Estimates, from a fitted model

# ML-estimated elastic constant C11 [GPa]; ML-estimated coefficient of thermal expansion [ppm/K]; ML-estimated modulus of compression [gigapascals]; ML-estimated melting temperature T_m [K]
Ga2S 87 18 48.6 841
Fe0.63Mn0.37 174 12 124 1558
Rb2AlF5 50 26 27.7 1040
Au0.89Fe0.11 177 16 156 1129
Sr3Si2O7 139 11 91 1968
Mn0.4V0.6 241 11 155 1748
PbZn0.22Nb0.78O3 (Pm-3m, cubic) 169 7.9 106 1424
Ba0.1Sr0.9Be3O4 241 10 128 1979
V0.78Cr0.22 (Im-3m, cubic) 258 8 171 1951
Au0.99Pt0.01 196 15 176 1336
La2Si2.6379Ge0.2931 124 13 75 1657
WB4.17Si0.03 582 4.8 277 2522
K2SnF6 53 29 26.3 979
Al0.8Mg6.32Co0.6336Ru0.2464 87 20 53 915
KLiWO4 52 27 25.3 1037
Nd0.02La0.98N0.94 191 10 120 2296
Sr3CaTa2O9 230 9 126 2462
Hg0.75Sr0.25Te 61 17 34.1 944
Ga2Pd3 221 15 155 1283
Te0.83Se0.17 32.0 26 19.6 669
Pd0.86Zr0.14 246 11 182 1751
LaCu 65 15 47.5 972
Ti0.7V0.3 (Im-3m, cubic) 139 9 112 1604
Si3As4 83 8 52 1142